At the ML-DFT (r2SCAN) level, Zr$_{6}$Pt$_{2}$P (P$\bar{6}$2m) shows a formation energy of -0.9 eV/atom.
At the ML-r²SCAN+U level, La$_{3}$O$_{3}$Se (C2/m) shows a formation energy of -3.3 eV/atom.
At the ML-DFT (r2SCAN) level, RbVOF$_{4}$ (P2$_{1}$/c) shows a formation energy of -3.1 eV/atom.
According to ML-r²SCAN+rVV10, cubic RbYbCl$_{3}$ has a formation energy of -2.6 eV/atom.